# A fitted model's guesses for known or invented materials (not first-principles results)

Calculations on ZrBi on a SiGe(110) substrate with ML-r²SCAN with HSE06 band edges (remark: this method failed a lab check) yield a Schottky barrier to the conduction band of 0.53 eV. Calculations on ScAs on AlAs(001) with ML-r²SCAN with HSE06 band edges (remark: this method failed a lab check) yield a Schottky barrier to the conduction band of 1.01 eV. Calculations on ZrNi on an aluminum phosphide (110) substrate with ML-r²SCAN with HSE06 band edges (remark: this method failed a lab check) yield a Schottky barrier to the conduction band of 0.55 eV. With ML-r²SCAN with HSE06 band edges, we obtain for ZrRu on ZnS(110) (remark: this method failed a lab check) a Schottky barrier to the conduction band of 0.97 eV. With ML-r²SCAN with HSE06 band edges, we obtain for V on Ge(110) (remark: this method failed a lab check) a Schottky barrier to the conduction band of 0.58 eV. Calculations on PtCoO2 on a germanium(001) substrate with ML-r²SCAN with HSE06 band edges (remark: this method failed a lab check) yield a Schottky barrier to the conduction band of 0.41 eV. With ML-r²SCAN with HSE06 band edges, we obtain for TiRe on a Ga2AsSb(001) substrate (remark: this method failed a lab check) a Schottky barrier to the conduction band of 0.06 eV. Calculations on HfPt3 on a 3C-SiC(110) substrate with ML-r²SCAN with HSE06 band edges (remark: this method failed a lab check) yield a Schottky barrier to the conduction band of 0.63 eV. With ML-r²SCAN with HSE06 band edges, we obtain for PdBi2 on Ge(110) (remark: this method failed a lab check) a Schottky barrier to the conduction band of 0.63 eV. With ML-r²SCAN with HSE06 band edges, we obtain for Nb3Os on a silicon(111) substrate, with interfacial C (remark: this method failed a lab check) a Schottky barrier to the conduction band of 0.43 eV. With ML-r²SCAN with HSE06 band edges, we obtain for calcium disilicide on an InGaP2(001) substrate (remark: this method failed a lab check) a Schottky barrier to the conduction band of 0.58 eV. With ML-r²SCAN with HSE06 band edges, we obtain for CuGa2 on a Ga2AsP(001) substrate (remark: this method failed a lab check) a Schottky barrier to the conduction band of 1.21 eV. Calculations on pentamolybdenum trisilicide on a gallium nitride (0001) substrate with ML-r²SCAN with HSE06 band edges (remark: this method failed a lab check) yield a Schottky barrier to the conduction band of 1.02 eV. Calculations on ZrMo2 on O-terminated diamond(110) with ML-r²SCAN with HSE06 band edges (remark: this method failed a lab check) yield a Schottky barrier to the conduction band of 3.38 eV. Calculations on WNi4 on an InGaP2(110) substrate with ML-r²SCAN with HSE06 band edges (remark: this method failed a lab check) yield a Schottky barrier to the conduction band of 0.86 eV. With ML-r²SCAN with HSE06 band edges, we obtain for CuAl2 on InGaP2(001) (remark: this method failed a lab check) a Schottky barrier to the conduction band of 0.76 eV. With ML-r²SCAN with HSE06 band edges, we obtain for ZrH on c-BN(001) (remark: this method failed a lab check) a Schottky barrier to the conduction band of 3.14 eV. Calculations on HfSn on a gallium nitride (10-10) substrate with ML-r²SCAN with HSE06 band edges (remark: this method failed a lab check) yield a Schottky barrier to the conduction band of 0.50 eV. Calculations on Cr3Ga on a c-BN(001) substrate with ML-r²SCAN with HSE06 band edges (remark: this method failed a lab check) yield a Schottky barrier to the conduction band of 3.23 eV. With ML-r²SCAN with HSE06 band edges, we obtain for tungsten on a diamond(001) substrate (remark: this method failed a lab check) a Schottky barrier to the conduction band of 4.18 eV. Calculations on La2Ni3 on a c-BN(001) substrate with ML-r²SCAN with HSE06 band edges (remark: this method failed a lab check) yield a Schottky barrier to the conduction band of 3.69 eV. With ML-r²SCAN with HSE06 band edges, we obtain for Ta5Sb4 on an AlGaN2(0001) substrate (remark: this method failed a lab check) a Schottky barrier to the conduction band of 1.24 eV. Calculations on Hf5Sn3 on an indium arsenide (001) substrate with ML-r²SCAN with HSE06 band edges (remark: this method failed a lab check) yield a Schottky barrier to the conduction band of -0.38 eV. With ML-r²SCAN with HSE06 band edges, we obtain for YPt3 on an O-terminated diamond(001) substrate (remark: this method failed a lab check) a Schottky barrier to the conduction band of 3.81 eV. With ML-r²SCAN with HSE06 band edges, we obtain for rhenium on a silicon(001) substrate (remark: this method failed a lab check) a Schottky barrier to the conduction band of 0.52 eV. Calculations on BeCu on InAlP2(001) with ML-r²SCAN with HSE06 band edges (remark: this method failed a lab check) yield a Schottky barrier to the conduction band of 1.10 eV. Calculations on NbPt2 on Ge(110) with ML-r²SCAN with HSE06 band edges (remark: this method failed a lab check) yield a Schottky barrier to the conduction band of 0.60 eV. With ML-r²SCAN with HSE06 band edges, we obtain for PtPb4 on a germanium(001) substrate (remark: this method failed a lab check) a Schottky barrier to the conduction band of 0.67 eV. Calculations on scandium trialuminide on an aluminum nitride (10-10) substrate with ML-r²SCAN with HSE06 band edges (remark: this method failed a lab check) yield a Schottky barrier to the conduction band of 2.38 eV. Calculations on yttrium arsenide on an aluminum nitride (0001) substrate with ML-r²SCAN with HSE06 band edges (remark: this method failed a lab check) yield a Schottky barrier to the conduction band of 2.53 eV. With ML-r²SCAN with HSE06 band edges, we obtain for AuZn on a SiGe(110) substrate (remark: this method failed a lab check) a Schottky barrier to the conduction band of 0.88 eV. Calculations on copper disulfide on a 6H-SiC(000-1) substrate with ML-r²SCAN with HSE06 band edges (remark: this method failed a lab check) yield a Schottky barrier to the conduction band of 1.11 eV.